{"compound": "SbRuIrAu", "space_group": "Pmmm, #47", "method": "ML-r2SCAN meta-GGA", "bulk modulus [GPa]": 214}
{"compound": "AlGaN2(000-1)/YPt3 interface", "method": "ML-r2SCAN with HSE06 band edges", "remark": "this method failed a lab check", "electron barrier [eV]": 2.4}